Approximate values from a learned model for real and hypothetical materials:

| Crystal | Space group | System | Method | Remark | Acceptor ionization energy (0/-) [eV] |
|---|---|---|---|---|---|
| AgCuZnSiTe4 | I-4 | Ni replacing Si (Ni_Si) | ML-DD-RSH-CAM | further charges may be stable | 0.17 |
| C12H16NiS8 | P1 | Mg replacing H (Mg_H) | ML-r2SCAN with HSE06 band edges | further charges may be stable | 1.09 |
| Cu3Ga3Te4Se2 | C2 | Mg replacing Ga (Mg_Ga) | ML-r2SCAN+rVV10 with HSE06 band edges | further charges may be stable | 0.02 |
| Mg2CdZnS4 | I-42m | Li replacing Mg (Li_Mg) | ML-r2SCAN with HSE06 band edges | further charges may be stable | 0.87 |
| K6Si2O7 | P21/c | Cl replacing O (Cl_O) | ML-HSE | further charges may be stable | 4.41 |
| BaCaTe4 | P4/nbm | F replacing Te (F_Te) | ML-DD-RSH-CAM | further charges may be stable | 0.01 |
| GaNH2 | P3m1 | vacancy on the H sublattice (V_H) | ML-HSE | further charges may be stable | 2.69 |
| RbCsS | Pnma | vacancy on the Cs sublattice (V_Cs) | ML-r2SCAN+rVV10 with HSE06 band edges | further charges may be stable | 0.83 |